formula  space group  functional  remark  logarithmic volume derivative of the magnetic moment
Sr$_3$LaReO$_6$  No. 129  ML-r2SCAN  -  0.26
Cr$_5$Fe$_2$Co$_3$Ag$_5$S$_{15}$  No. 12  ML-r2SCAN  -  0.45
Mg$_3$MnCr$_3$Bi$_2$S$_{12}$  No. 139  ML-r2SCAN  -  0.24
Gd$_2$In$_5$Si$_2$Sb$_4$N$_4$  No. 6  ML-r2SCAN  -  -0.03
SrMn$_6$As$_4$  No. 187  ML-r2SCAN  -  0.65
KNbVGaTeO10  P63/mmc  ML-r2SCAN+U  -  0.22
V$_4$HfSb$_5$  No. 123  ML-r2SCAN  -  1.92
Ag2Ge3Mo3Pd14  P4/mmm  ML-r2SCAN  -  3.76
Ti$_3$Al$_3$Cu$_6$Sb$_6$Te$_{22}$  No. 1  ML-r2SCAN+rVV10  -  0.74
CaRu2O8  C2/m  ML-r2SCAN  -  0.12
ScNiRhSi  No. 47  ML-r2SCAN  -  2.68
Y15Mn4Zn8Au3  P4/mmm  ML-r2SCAN  -  0.50
EuAgP  No. 194  ML-r2SCAN  -  -0.02
Fe$_3$NiGe  No. 166  ML-r2SCAN  -  0.79
GaCr$_3$C$_2$  No. 63  ML-r2SCAN  -  1.78
Co3Ni  P63/mmc  ML-r2SCAN  -  0.51
CrRu$_5$Al$_4$  No. 123  ML-r2SCAN  -  3.22
Ca$_2$MnPd$_5$B$_2$  No. 127  ML-r2SCAN  -  0.26
CaYFe$_4$Cu$_4$  No. 123  ML-r2SCAN  -  0.60
IrCo$_4$Al  No. 12  ML-r2SCAN  -  0.73
Sc2FeGaC  P4/mmm  ML-r2SCAN  -  1.25
YFeCoC$_2$  No. 119  ML-r2SCAN  -  6.87
La2InNi3MoO12  Imm2  ML-r2SCAN+U  -  0.85
AgHgMn4Se8  F-43m  ML-r2SCAN  -  0.58
ZrIr$_2$Pd$_2$  No. 65  ML-r2SCAN  -  6.24
CeYSn$_2$Ge$_4$  No. 38  ML-r2SCAN  -  0.91
YAl3Zn3Cu11  P-6m2  ML-r2SCAN  -  0.72
BaCo$_2$RuO$_5$  No. 12  ML-r2SCAN+U  -  0.25
Fe$_2$ZnAl  No. 123  ML-r2SCAN  -  0.75
CoIr2F8  C2/m  ML-r2SCAN+U  -  0.08
Ti$_6$Zn$_6$Cu$_6$BIr$_3$Pt$_2$  No. 11  ML-r2SCAN  -  3.00
Cu$_3$O$_2$(SmO$_3$)  No. 10  ML-r2SCAN+U  4f moments left out  0.29